## Li6ZnCd2Ge3S12 [#1], (010) facet
ML-r2SCAN results
surface energy per unit area: 0.42 J/m^2

## Mg5Zr3Al4Ga3 [#5]
ML-r2SCAN results
ΔHf: -0.33 eV per atom

## Pb7HgTi12O32 [#8]
ML-HSE06+D3 results
predicted energy band gap: 2.79 eV

## Nb0.32Ta0.27B0.25Y0.16Ox glass
ML-r2SCAN+rVV10 results
remark: a learned potential made the glass
density (d): 5.14 g/cm^3

## Ca2PtO4 [#55]
ML-HSE06 results
predicted energy band gap: 2.82 eV

## Fm-3m Ir(100) on F-43m InAs(110)
ML-r2SCAN+rVV10 with HSE06 band edges results
remark: this method failed a lab check
Schottky barrier to the conduction band: -0.50 eV

## Se in Au at 800 K
ML-r2SCAN results
grain boundary segregation free energy: -0.45 eV

## Si0.68Ti0.22Zn0.1Ox glass
ML-r2SCAN results
remark: a learned potential made the glass
static relative permittivity: 6.18

## Ge–As–Te glass (22 at.% Ge, 20 at.% As and 58 at.% Te)
ML-r2SCAN+D3 results
remark: a learned potential made the glass
predicted electronic band gap ignoring tail states: 0.99 eV

## CsBa8Au7Se8F8 [#4]
ML-r2SCAN results
electron band mass: 0.61 m_0

## interface between Hf5Si3 and c-BN(001)
ML-r2SCAN with HSE06 band edges results
remark: this method failed a lab check
Schottky barrier to the conduction band: 3.11 eV

## ScMnP [P-62m]
ML-r2SCAN results
shear modulus of elasticity: 88 GPa

## Sc4ZrFe3 [#123]
ML-r2SCAN results
B0: 75 GPa

## La2PdAu3 [#25]
ML-r2SCAN results
B0: 85 GPa

## Fe2CoGa4 [#12], (001) facet
ML-r2SCAN results
hydrogen adsorption energy calculated with the r²SCAN functional: -0.54 eV

## aluminum (Al) [#166], (01-18) facet
ML-r2SCAN results
work function φ: 4.12 eV

## MoNi3As3 [#57]
ML-r2SCAN+rVV10 results
ΔHf: -0.26 eV per atom

## ordered ScAs0.875P0.125 [#216]
ML-r2SCAN+rVV10 results
isotopically pure average lattice thermal conductivity at 300 K (r2SCAN, BTE): 12.1 W/(m K)

## Fe3CrO6 [#206]
ML-r2SCAN+U results
predicted energy band gap: 1.77 eV

## NaYO4 [#11], (001) facet
ML-r2SCAN results
valence band maximum below the vacuum level: 4.28 eV

## Ta5Si3B [P63/mcm], (11-22) surface
ML-r2SCAN results
surface energy per unit area: 2.42 J/m^2

## B-Al-O-N glass (cation ratio B:Al = 78:22, N/(N+O) = 0.6)
ML-r2SCAN results
remark: a learned potential made the glass
static relative permittivity: 6.06

## β-Al1.5In0.25Ga0.25O3/β-Al1.25In0.25Ga0.5O3 interface grown on β-Ga2O3(001)
an ML model of a dielectric-dependent hybrid+SOC results
remark: this method failed a lab check
conduction band step from β-Al1.5In0.25Ga0.25O3 to β-Al1.25In0.25Ga0.5O3: -0.21 eV

## P4/nmm LaCuOSe(102) on Ibam Ba2ZnSb2(010)
ML-r2SCAN+rVV10 with HSE06 band edges results
valence band step from Ba2ZnSb2 to LaCuOSe: -1.02 eV